Within ML-hybrid DFT (HSE06), CaMgRh intermetallic in No. 189 is found to have a predicted band gap of 0.00 eV.
Within ML-r²SCANh, zinc beryllium oxide (Zn₄BeO₅) in No. 44 is found to have a static dielectric constant of 8.5.